Estimates, from a fitted model

# ML-estimated highest Γ-point phonon frequency [cm⁻¹]; ML-estimated shear modulus G [GPa]; ML-estimated thermal conductivity [W/(m K)]; ML-estimated Debye temperature [K]; ML-estimated enthalpy of formation from the elements [eV/atom]
AuSCl: 440 8 1.35 130 -0.19
Yb2MnIn2Ag2Se8: 230 17 1.02 173 -0.98
Sr2Cd2WSe7: 290 16 0.66 179 -1.10
La2MnNiO6Sr0.003Pb0.097: 660 67 2.84 401 -2.79
Cl5DyRb2: 270 8 0.86 166 -2.48
CaZn2WO6: 830 60 2.26 416 -2.34
trigonal Lu2S0.96Cu0.04O2 (space group P-3m1): 510 74 6.9 370 -3.57
Ba2CuAs2Se8: 300 14 0.71 183 -0.82
Fe(NO3)3 (space group P63): 1700 12 2.50 282 -0.52
Y3Ge5: 240 47 8.2 337 -0.77
tetragonal Sr3Sc2Cl12 (space group P4/mbm): 320 13 1.21 237 -2.64
KMnH3: 1400 22 4.51 379 -0.20
Sn13P11: 220 39 28.5 278 -0.14
KC3Cl4: 1200 4.7 1.50 181 -0.53
Ba1.6Sr0.4ZnWO6 (space group C2/m): 830 57 2.19 345 -2.72
K2Ta2Si7O20: 1200 43 2.39 475 -3.05